| Compound | Symmetry | Theory | Result |
|---|---|---|---|
| MoCoBa2O6 | C2/m, monoclinic | ML-r2SCAN+U and HSE06 | ε_∞ 4.89 |
| NiTiZrCaO6 (10-1) | C2, monoclinic | ML-r2SCAN | ionization potential 5.64 eV |